Ir(001) on PtCoO2(11−20) (delafossite structure) was studied in ML-r2SCAN+rVV10 (remark: this method failed a lab check), where its work of separation (WoS) equals 3.10 J/m^2.